Surrogate-model predictions

When Te on O's site next to interstitial Cu in monoclinic HfO2 [P21/c] is calculated with ML-estimated HSE06, the binding energy (positive if they attract) (between neutral defects) is 0.78 eV.

We ran estimated HSE06 on the (Y_{Si}–O_{i}) defect complex in 4H-SiC [P6_3mc] and found that its binding energy (positive if they attract) (between neutral defects) is 1.25 eV.

When a complex of the Li interstitial and the vanadium interstitial in beta-Ga2O3 is calculated with surrogate HSE06 (remark: shallow levels aren't counted), the transition level above valence band (+4/+3) is 1.63 eV.

When the (Br_{O}–Ta_{Hf}) defect complex in monoclinic ZrHfO4 [Pc] (ordered alloy) is calculated with ML-HSE06 (remark: shallow levels aren't counted), the transition level above valence band (-2/-3) is 5.14 eV.

We ran estimated HSE06 on Ca on Al's site next to Hf on Al's site in α-Al2O3 [R-3c] (remark: shallow levels aren't counted) and found that its transition level above valence band (+1/0) is 0.67 eV.

When the (V_{N}–Co_{i}) defect complex in w-AlN is calculated with ML-predicted HSE06 (remark: shallow levels aren't counted), the transition level above valence band (-1/-2) is 5.15 eV.

When the (Y_{Ga}–N_{i}) defect complex in α-GaN is calculated with ML-estimated HSE06 (remark: shallow levels aren't counted), the transition level below conduction band (+1/0) is 1.49 eV.